Estimated by a model fitted to DFT

- 4H-SiC, Zn_C-F_i pair: ML-predicted HSE06 (remark: shallow levels aren't counted) transition level above valence band (-1/-2) 2.2 eV